Surrogate-model predictions

The Co_i–Ag_Hf complex in m-HfO2 was studied in ML-predicted HSE06 (remark: shallow levels aren't counted), where its (−1/−2) CTL above the VBM equals 3.65 eV. Al on B's site next to W on B's site in BN (F-43m) was studied in estimated HSE06 (remark: shallow levels aren't counted), where its (0/−1) CTL above the VBM equals 4.92 eV. Nb on Ge's site next to interstitial Cr in zinc-blende SiGe (F-43m) (an ordered alloy) was studied in surrogate HSE06, where its binding energy Eb for Nb_Ge^• + Cr_i^• -> (Nb_Ge–Cr_i)^•• (positive if bound) equals 0.28 eV. Al interstitial migration in wurtzite ZnO (q=+1) was studied in ML-estimated r2SCAN, where its migration barrier equals 1.09 eV. Within ML-estimated HSE06, the Cu_i–P_Si complex in quartz (SiO2) (P3221, No. 154) is found to have a binding energy Eb for Fermi level at the valence band maximum (positive if bound) of -2.03 eV. Within ML-HSE06, W interstitial migration in bixbyite In2O3 (q=+1) is found to have a migration barrier of 1.52 eV. Within ML-HSE06, the Cr_i–F_O complex in rhombohedral perovskite LaAlO3 is found to have a binding energy Eb for Fermi level in the middle of the gap (positive if bound) of -0.03 eV. Within ML-estimated HSE06, the I_Te–Br_Te complex in sphalerite-type CdTe is found to have a binding energy Eb for Fermi level at the valence band maximum (positive if bound) of -0.18 eV. Within surrogate HSE06, the Li_i–Sb_Ge complex in diamond-cubic Ge is found to have a binding energy Eb for neutral pair from neutral constituents (positive if bound) of -0.08 eV. Within ML-HSE06, C on N's site next to K on Si's site in β-Si3N4 (P63/m) (remark: shallow levels aren't counted) is found to have a (+1/0) CTL above the VBM of 1.4 eV. Sn on Al's site next to interstitial Na in wurtzite AlN (P63mc) was studied in ML-HSE06 (remark: shallow levels aren't counted), where its (−1/−2) CTL above the VBM equals 5.5 eV. Within ML-predicted HSE06, interstitial K next to interstitial Mn in zinc-blende AlAs (F-43m) (remark: shallow levels aren't counted) is found to have a (+2/+1) CTL above the VBM of 1.15 eV. The N_i–As_Ga complex in zincblende GaP (F-43m, No. 216) was studied in ML-predicted HSE06, where its binding energy Eb for As_Ga^• + N_i′ -> (As_Ga–N_i)^× (positive if bound) equals 0.93 eV. Re on La's site next to Sr on La's site in hexagonal La2O3 (P-3m1) was studied in ML-predicted HSE06 (remark: shallow levels aren't counted), where its (+3/+2) CTL below the CBM equals 3.54 eV. Within ML-predicted HSE06, the Cu_i–Mn_Sn complex in tetragonal SnO (remark: shallow levels aren't counted) is found to have a (+1/0) CTL above the VBM of 0.25 eV. The P_Si–C_O complex in ZrSiO4 (I41/amd, No. 141) was studied in ML-predicted HSE06, where its binding energy Eb for C_O^•••• + P_Si^• -> (C_O–P_Si)^••••• (positive if bound) equals -0.67 eV.